| Crystal | Theory | Remark | Gravimetric density [g cm⁻³] |
|---|---|---|---|
| amorphous Hf82La18 oxynitride with 20% N | ML-r2SCAN+rVV10 | a learned potential made the glass | 9.00 |